Surrogate-model predictions for real and hypothetical materials

When the (0001) surface of Rb2KAg3As2 (space group R3) is calculated with ML-r²SCAN+rVV10, the surface energy γ is 0.4 J m⁻².

We ran ML-r2SCAN on the Sn₂TeS (010) surface (space group No. 26) and found that its surface energy γ is 0.1 J m⁻².

When the Co₃In₃P₄ (111̄) surface (space group No. 1) is calculated with ML-r²SCAN+rVV10, the surface energy γ is 1.1 J m⁻².

When the CsNb₃O₆ (101̄0) surface (space group No. 189) is calculated with ML-r²SCAN+rVV10, the surface energy γ is 1.0 J m⁻².

When the (10-12) surface of ReAu11Bi6Al12Te6 (space group P-3) is calculated with ML-r2SCAN, the surface energy γ is 0.6 J m⁻².

When the BeGeP₂ (011) surface (space group No. 33) is calculated with ML-r2SCAN, the surface energy γ is 1.0 J m⁻².

When the CaY₄Sb₅ (001) surface (space group No. 71) is calculated with ML-r²SCAN+rVV10, the surface energy γ is 0.8 J m⁻².

When the Tl₂BiFTe₄ (110) surface (space group No. 10) is calculated with ML-r²SCAN+rVV10, the surface energy γ is 0.3 J m⁻².